Estimates for ideal, clean interfaces

Task: estimate the ML-estimated r2SCAN+rVV10 result for a film of TiSi2 (111) (Fddd) on BaAg2 (011).
Answer: work of separation W_sep 1.5 J/m2

Task: estimate the ML-estimated r2SCAN+rVV10 result for a film of Ti (10-10) on Ni3P (110).
Answer: work of separation W_sep 4.29 J/m2

Q: What does ML-estimated r2SCAN+rVV10 give for Ga (010)/HfSiO4 (101) (remark: this method failed a lab check: a work of adhesion's change between two substrates)?
A: The work of separation W_sep is 1.09 J/m2.

Q: What does ML-estimated r2SCAN+rVV10 give for I222 Ag2BaSnSe4(010) on R-3m Ba2PCl(0001)?
A: The work of separation W_sep is 0.61 J/m2.

Q: What does ML-estimated r2SCAN+rVV10 give for a film of Fe3Al (100) on PrMg2 (100)?
A: The work of separation W_sep is 2.99 J/m2.

Task: estimate the ML-estimated r2SCAN+rVV10 result for Re (0001)/Hf-terminated HfB2 (0001) (remark: this method has passed no lab check, and failed one on pairs that react).
Answer: work of separation W_sep 5.25 J/m2

Task: estimate the ML-estimated r2SCAN+rVV10 result for a film of Sr2SnS4 (100) on Cu2SiS3 (010).
Answer: work of separation W_sep 0.45 J/m2

Q: What does ML-estimated r2SCAN+rVV10 give for a film of Y5Ge3 (10-10) on YZn (110)?
A: The work of separation W_sep is 2.48 J/m2.